Approximate values from a learned model for real and hypothetical materials (not calculations):

* cubic gallium monoarsenide (#216), V_As defect: ML-r2SCAN with HSE06 band edges (remark: further charges may be stable) (0/-) defect level above the top of the valence band 0.9 eV
* Pd6AuAl (C2/m), (31-2) surface: ML-RPBE RPBE Ead(CO) -1.5 eV
* tetragonal Sr2H2ICl (#99): ML-HSE06 hybrid DFT predicted band gap Eg 4.6 eV
* Ge(SO3)2 (P21/c), Dy on Ge's site: ML-r2SCAN with HSE06 band edges (remark: further charges may be stable; 4f levels left out) (0/-) defect level above the top of the valence band 2.3 eV
* K2CsNbOF5 (I4mm): ML-r2SCAN meta-GGA effective mass of electrons 11 m₀
* Li4Ge (I4/m), (001) surface: ML-r2SCAN+rVV10 E_vac − EF 2.8 eV
* trigonal Mo2CeTlO8 (#164), evaluated at temperature T = 300 K: ML-r2SCAN+U lattice thermal conductivity κl in the absence of isotopic disorder 0.9 W/m-K
* glassy As7S44Se49: ML-r2SCAN with HSE06's shift (remark: a learned potential made the glass; this method failed a lab check) predicted optical band gap Eg from the Tauc plot 1.8 eV
* glassy Sc0.31In0.27Sn0.21Zn0.21O1.5: ML-r2SCAN+rVV10 (remark: a learned potential made the glass) formation energy -2.4 eV per atom
* a-SiO2/a-HfO2 heterostructure with a ternary oxide interlayer of 75 cation% Y and 25 cation% Po: ML-r2SCAN meta-GGA (remark: a learned potential made the glass; this method failed a lab check; the HfO2 is largely crystalline) threshold voltage shift -0.68 V
* trigonal Mg2Sr7Sb2Te6 (#164), (10-11)-oriented surface: ML-RPBE RPBE-calculated hydrogen adsorption energy ΔE_H* 0.8 eV
* triclinic IrPtBr7 (#2), H_i defect: an ML model of the study of a defect (r2SCAN+rVV10, against HSE06's band edges, with one trapped carrier's self-interaction removed) (remark: further charges may be stable) mid-gap defect formation energy in the most favourable chemical-potential limit 1.3 eV
* Cd2SeTe(110) covered by Mo3S4: ML-r2SCAN meta-GGA γ_int 0.6 J m⁻²
* monoclinic CdNa2Si2Se6 (#9): ML-HSE06 hybrid DFT predicted band gap Eg 3.1 eV
* monoclinic GaSm5Ge2S13 (#11): ML-r2SCAN meta-GGA enthalpy of formation -1.7 eV per atom
* glassy Sn0.82W0.11Ca0.07O2.04: ML-r2SCAN+rVV10 (remark: a learned potential made the glass) Young's modulus 112 GPa
* KAlSnS4 (I-4), at 300 K: ML-r2SCAN+rVV10 lattice thermal conductivity κl in the absence of isotopic disorder 1.1 W/m-K
* Sr2La6GaIrN5 (I4/mmm): ML-r2SCAN+rVV10 Drude plasma energy ħΩ_p 2.4 eV
* amorphous Hf60La40 oxynitride with 19% N: ML-r2SCAN with HSE06's shift (remark: a learned potential made the glass; this method failed a lab check) predicted optical band gap Eg from the Tauc plot 3.8 eV
* CdSnAs2(110) [I-42d] on an AlAs(110) [F-43m] substrate: ML-r2SCAN+rVV10 with HSE06 band edges valence band step from the substrate to the film 0.5 eV
* BaCaTe4 (P-1): ML-r2SCAN meta-GGA effective mass of a hole (m*h) 0.5 m₀
* ZrHfOs2 (Fm-3m), (331) surface: ML-r2SCAN meta-GGA E_vac − EF 4.0 eV
* PtO (P4/nmm), (102) surface: ML-r2SCAN+rVV10 surface formation energy 1.3 J m⁻²
* tetragonal ZrSi3 (#139), (116)-oriented surface: ML-r2SCAN meta-GGA E_vac − EF 4.3 eV